Estimated by a model fitted to DFT

Within estimated hybrid DFT (HSE06), the Co–vacancy pair moving on the Ge sublattice in germanium (1- charge state) is found to have a migration barrier of 1.1 eV. A Te-for-N substitution paired with a Mg-for-Ga substitution in gallium nitride was studied in ML-predicted hybrid DFT (HSE06), where its complex binding energy (energy cost of separating the pair) for (Mg(Ga)-Te(N))^{3+} formed from Mg(Ga)^{0} + Te(N)^{2+} + h⁺ equals 1.8 eV. Interstitial Mn paired with a Si-for-In substitution in indium phosphide was studied in ML-hybrid DFT (HSE06) (remark: shallow levels aren't counted), where its E_CBM - E(2+/1+) equals 0.66 eV. An As-for-Hf substitution paired with an Al-for-Hf substitution in baddeleyite-type hafnium oxide was studied in ML-estimated hybrid DFT (HSE06) (remark: shallow levels aren't counted), where its E(1+/0) - E_VBM equals 0.74 eV. Within surrogate hybrid DFT (HSE06), interstitial vanadium paired with a Hf-for-Al substitution in θ-alumina is found to have a complex binding energy (energy cost of separating the pair) for neutral defects of 1.31 eV. Within estimated hybrid DFT (HSE06), Ti on Zn's site next to Y on In's site in InGaZnO4 [P2/m] (an ordered alloy) is found to have a complex binding energy (energy cost of separating the pair) for (Ti(Zn)-Y(In))^{2+} formed from Ti(Zn)^{2+} + Y(In)^{0} of 0.1 eV. Within estimated hybrid DFT (HSE06), a Sc-for-Al substitution paired with an In-for-Al substitution in aluminum nitride is found to have a complex binding energy (energy cost of separating the pair) for (In(Al)-Sc(Al))^{0} formed from In(Al)^{0} + Sc(Al)^{0} of -0.04 eV. N migration by the vacancy mechanism in SiC [F-43m] (3C, on Si's site, paired with a vacancy of Si, charge -2) was studied in surrogate DFT (r2SCAN), where its migration barrier equals 5.53 eV. The In self-interstitial paired with a C-for-O substitution in bixbyite indium oxide was studied in ML-estimated hybrid DFT (HSE06), where its complex binding energy (energy cost of separating the pair) for (C(O)-In(i))^{5+} formed from C(O)^{2+} + In(i)^{3+} equals -1.22 eV. The P–vacancy pair moving on the Se sublattice in zinc selenide (1- charge state) was studied in estimated hybrid DFT (HSE06), where its migration barrier equals 2.32 eV. A Si-for-Zr substitution paired with a Ge-for-Hf substitution in HZO [Pc] (ordered arrangement of the alloy atoms) was studied in ML-predicted hybrid DFT (HSE06), where its complex binding energy (energy cost of separating the pair) for neutral defects equals 0.55 eV. Migration of the La interstitial in germanium dioxide [P42/mnm] (rutile, 3+ charge state) was studied in estimated DFT (r2SCAN), where its migration barrier equals 1.83 eV.